Properties predicted by machine learning for possibly hypothetical materials (not simulated directly)

When LiVTi₂O₆ (lithium vanadium titanium oxide) (space group #15) is calculated with ML-r2SCAN+U, the magnon bandwidth is 10 meV.
When Ni4Cu4SnAl7 (space group P-43m) is calculated with ML-r²SCAN, the magnetic moment is 0.00 μB/atom.
When Ba₂Sc₆In₃Ga₃Pt₁₁ (space group #42) is calculated with ML-r²SCAN, the rms Fermi velocity is 3.5 ×10⁵ m/s.
We ran ML-r²SCAN on La₄V₂InGaO₁₄ (space group #74) and found that its predicted gap slope with log volume is -0.4 eV.
When Sc₃Zn₂Pd₄Se (scandium zinc palladium selenide) (space group #166) is calculated with ML-rev-vdW-DF2, the magnetic moment is 0.00 μB/atom.
When YRhIrSn intermetallic (space group #216) is calculated with ML-r²SCAN, the rms Fermi velocity is 4.3 ×10⁵ m/s.
We ran ML-r²SCAN on Ba₆MgAg₃Pd₆ intermetallic (space group #47) and found that its reflectance (633 nm) is 46 %.
We ran ML-r²SCAN on the (101) surface of HoMnGe (holmium manganese germanide) (space group #62) and found that its tensile surface stress averaged over directions is 0.7 N/m.
When a Zn substitutional on Al in AgHg₂AlTe₄ (silver mercury aluminum telluride) (space group #121) is calculated with ML-HSE06 (remark: further charges may be stable), the transition level below conduction band (0/-1) is 0.9 eV.
We ran ML-r²SCAN on Hf₄ZrN₃ (hafnium zirconium nitride) (space group #221) and found that its vibrational free energy (600 K) is -100 meV/atom.
We ran ML-r²SCAN on SrPuF₅ (strontium plutonium fluoride) (space group #15) and found that its distance to the next valence band of its spin is 0.01 eV.
We ran ML-r2SCAN+rVV10 on PbTi₃O₇(100) [P2₁/m] deposited on YNiBi(110) [F4̄3m] and found that its shortest distance across is 2.0 Å.